Output of a DFT surrogate

CuTi3O8 in P-62m | ML-r2SCANh, of the electrons alone, at long wavelengths | refractive index 2.79
TcW2O8 in C2/m | ML-r2SCAN and r2SCAN+rVV10 | refractive index 2.33
ZnMoO4 in P2/c | ML-r2SCAN | refractive index 2.31
MnFe2Ge3O9 in P2_1/c | ML-HSE06 | refractive index 1.90
Ca2PdSn2O8 in C2/m | ML-r2SCAN | refractive index 2.05
Ba5Gd8Cd4O21 in I4/m | ML-HSE06 | refractive index 2.02
PbV2O6 in C222 | ML-LDA, of the electrons alone, at long wavelengths | refractive index 2.22
Ca2MgUS6 in Cm | ML-r2SCAN | refractive index 2.49
Nb2O5 in Cmcm | ML-HSE06 | refractive index 2.03
FrGeCl3 in R3m | ML-HSE06 | refractive index 1.94
BeCuSn2O6 in I212121 | ML-HSE06 | refractive index 1.97
Ba5Gd8Zn4O21 in I4/m | ML-r2SCAN and HSE06 | refractive index 2.02
Si2InAlTe2Se2 in C2 | ML-r2SCAN and r2SCAN+rVV10 | refractive index 2.86
LaF3 in R-3 | ML-r2SCAN and r2SCAN+rVV10 | refractive index 1.660
HfMo2O8 in C2/c | ML-HSE06, of the electrons alone, at long wavelengths | refractive index 2.04
Rb2CaBr6 in Fm-3m | ML-r2SCAN and r2SCAN+rVV10 | refractive index 1.83